| crystal | symmetry | method | high-frequency relative permittivity |
|---|---|---|---|
| Br₅I₅Np₂Ta | No. 72 | ML-r²SCAN+rVV10 and PBEsol | 6.3 |